Neither calculated nor measured, every value below is a machine-learned model's estimate of what the named method would find. Some random noise has been added.

With exchange and correlation described by estimated r2SCAN, the dopant segregation energy (positive if the dopant prefers the semiconductor interior to every interface site) for the Cu_i defect in the interfacial region of CaSi (CrB type)/Si(110) (remark: an idealized interface) is -1.1 eV.
Estimated dopant segregation energy for interstitial Au at the interface that Si(111) forms with YB2 (remark: an idealized interface) (estimated r2SCAN): about -1.9 eV.
System: one H atom in an interstitial position at the Si(110) face beneath a layer of Ta (remark: an idealized interface); functional: estimated r2SCAN; dopant segregation energy (best interface site relative to the semiconductor interior, negative if the interface is preferred): -1.6 eV.
Estimated r2SCAN predicts the segregation energy per dopant atom for a single As atom replacing Ge where Ni2P meets Ge(001) (remark: an idealized interface) to be -0.8 eV.
Result for Au at an interstitial site at an interface site in the TiGe2/Ge(111) stack (remark: an idealized interface), estimated r2SCAN level, segregation energy (final minus initial energy as the dopant leaves the semiconductor interior for the best interface site): -1.5 eV.
For a system consisting of one Pd atom in an interstitial position at the interface that Si(001) forms with Os (remark: an idealized interface), the estimated r2SCAN solute segregation energy (energy with the dopant at its preferred interface site less that with it in the semiconductor) is -1.6 eV.
Result for amorphous SrO on SiGe(001) with a substitutional Sb atom at the interface (remark: an idealized interface; a learned potential made the glass), estimated r2SCAN level, dopant segregation energy (positive if the dopant prefers the semiconductor interior to every interface site): -0.4 eV.
For the energy of segregation (dopant at the optimal interface site minus dopant in the semiconductor) for one In atom in place of a host Ge atom at the interface that Ge(001) forms with YSn3 (remark: an idealized interface), the estimated r2SCAN value is -1.33 eV.
What does estimated r2SCAN give for the segregation energy (minimum dopant energy over interface sites minus its energy within the semiconductor) of one As atom in place of a host Si atom at the interface between amorphous SiO2 and Si(001) (remark: an idealized interface; a learned potential made the glass)? -0.5 eV.
[estimated r2SCAN] The bulk-to-interface transfer energy (dopant energy at the best interface site minus that in the semiconductor) for the Mo3Si/Ge(001) interface with one Pd atom in an interstitial position (remark: an idealized interface) is about -2.29 eV.
